Estimates for ideal, clean interfaces

Q: What does ML-predicted r2SCAN+rVV10 give for tetragonal iron platinum (001) on top of orthorhombic nickel monosilicide (001)?
A: The work of separation per unit area is 4.6 J/m².

Q: What does ML-predicted r2SCAN+rVV10 give for the lanthanum(111)/MnP-structured nickel germanide (011) interface (remark: this method has passed no lab check, and failed one on pairs that react)?
A: The interface separation energy is 3 J/m².

Task: estimate the ML-predicted r2SCAN+rVV10 result for B2 HoMg(100) on top of tetragonal lanthanum oxytelluride (101) (remark: this method failed a lab check: work of separation).
Answer: work of separation per unit area 1.3 J/m²

Q: What does ML-predicted r2SCAN+rVV10 give for orthorhombic RuGa₂(001) on top of hexagonal manganese telluride (0001)?
A: The work of separation per unit area is 1.3 J/m².